# Machine-learning estimates for real and hypothetical materials (not calculations)

According to ML-r²SCAN+rVV10 with HSE06 band edges, a film of Pd₂₀Te₇ (101̄1) on BaMg₂Sb₂ (101̄1), coincidence cell 2 (remark: this method failed a lab check) has a Schottky barrier height for electrons of 0.72 eV.
According to ML-r²SCAN+rVV10 with HSE06 band edges, GaP (100) deposited on SrN₆ (001) has a VBO (film relative to the substrate) of 2.28 eV.
At the ML-r2SCAN level, Ga₂Ru₈Pt₅ [#143] shows an electron-phonon resistivity at 300 K of 58 μΩ-cm.
At the ML-r²SCAN with HSE06's shift level, Bi-Zr-O glass (cation ratio Bi:Zr = 84:16) (remark: a learned potential made the glass; this method failed a lab check) shows an estimated Tauc gap energy ET of 3.09 eV.
At the ML-r2SCAN level, Ag₂Ti(O₂)F₄·H₂O [#14] shows an estimated VBM–CBM gap of 1.53 eV.
At the ML-r²SCAN+rVV10 level, C₆H₄Cl₂S [#14] shows an average electron effective mass of 4.2 mₑ.
According to ML-r2SCAN, Fe₅NbRh₆ [#10] has a plasma frequency of 3.50 eV.
At the ML model of a dielectric-dependent hybrid with spin–orbit coupling level, the SrTi₀.₂₅Hf₀.₇₅O₃–AgSbO₃ heterointerface grown on KTaO₃(001) (remark: this method failed a lab check) shows a VBO (first layer relative to the second layer) of -0.87 eV.